# Neural-network predictions (not calculations)

[ML-r2SCAN+rVV10] HgCdTe₂(100) [zincblende (110)]/ZnGeN₂(010) interface (remark: this method failed a lab check): work of separation = 0.8 J/m²
[ML-r2SCAN+rVV10] Bi (R-3m), dilute Ta solute: heat of solution from its element = 3.2 eV
[ML-r²SCAN] melt-quenched amorphous Al₀.₄₉La₀.₄Si₀.₀₆Sc₀.₀₅O₁.₅₃ (remark: a learned potential made the glass): estimated gap with tail states = 4.2 eV
[an ML model of the study of adsorption in HSE06+D4 (starting from r2SCAN's structures)] (1 1 0) Ba₂Tb₂Sn₆Ge₂Bi₁₁ surface (No. 5): adsorption energy of H by HSE06+D4 = -0.1 eV
[ML-HSE] O₁₀F₁₀Br₂CdN₂ (No. 58): estimated band gap = 4.8 eV
[ML-r²SCAN] (101̄4) LiYS₂ surface (No. 166), from the bulk band edges: ionization energy = 5.5 eV
[ML-r2SCAN with HSE06's shift] melt-quenched amorphous PBaOxNy (P:Ba = 79:21, O:N = 52:48) (remark: a learned potential made the glass; this method failed a lab check): estimated Tauc gap = 5.3 eV
[ML-r2SCAN+rVV10 with HSE06 band edges] Pd(111) on ThO2(111) (fluorite structure): electron barrier = 3.1 eV
[ML-r2SCAN+U] Tl₂BaNp₃O₁₂ (No. 123): shear modulus = 36 GPa
[ML-r2SCAN with HSE06 band edges] InGaAs₂(110) contacted by MoIr₃ (remark: this method failed a lab check): electron barrier = -0.2 eV
[ML-r2SCAN+rVV10 with HSE06 band edges] PbSe(100)/BaS₃(001) interface, coincidence cell 2: valence offset (film less substrate) = 2.1 eV
[ML-HSE] K₂Rb₄Lu₄O₉ (No. 12): static dielectric constant = 13
[ML-GGA-PBEsol] Ta3Nb2In (C2/m): bulk modulus = 177 GPa
[ML-r²SCAN] La₂BiSbPd₈ (No. 2): shear modulus = 28 GPa
[ML-r²SCAN] TiPo2PbO8 (Cc): bulk modulus = 96 GPa
[ML-r2SCAN+rVV10 with HSE06 band edges] La₂Hf₂O₇(110) contacted by PtTe₂(0001) (remark: this method failed a lab check): electron barrier = 3.6 eV